Approximate values: calculated results with some random noise added.

For Fm-3m YSb(100) on R-3m NiBr2(0001) (remark: this method failed a lab check: a barrier's change between two metals on one substrate), we find the approximate r²SCAN+rVV10 with HSE06 band edges barrier height Φ$_{Bp}$ to be about 1.92 eV.
Based on approximate r²SCAN, the segregation energy from bulk Si for a substitutional In impurity (Ge or Si site) at the Si$_{0.5}$Ge$_{0.5}$-on-Si(001) interface (1.69×10¹⁴ per cm²) (remark: the alloy is an ordered stand-in) is estimated at about -0.35 eV.
For Ca on the Al site next to Mg on the Al site in sapphire (Al$_2$O$_3$), approximate PBE0 gives the binding energy (positive means attraction) for Ca$_{\mathrm{Al}}^{×}$ + Mg$_{\mathrm{Al}}^{×}$ -> (Ca$_{\mathrm{Al}}$–Mg$_{\mathrm{Al}}$)$^{×}$ as about 0.94 eV.
Using approximate HSE, we find that the binding energy (positive means attraction) for S$_{\mathrm{O}}^{×}$ + Li$_{\mathrm{i}}^{•}$ -> (S$_{\mathrm{O}}$–Li$_{\mathrm{i}}$)$^{•}$ for S on the O site next to the Li interstitial in monoclinic Ga$_2$O$_3$ is 0.11 eV.
Using approximate HSE, we find that the binding energy (positive means attraction) for neutral pair from neutral constituents for substitutional C next to substitutional Si in Ge is about 0.39 eV.
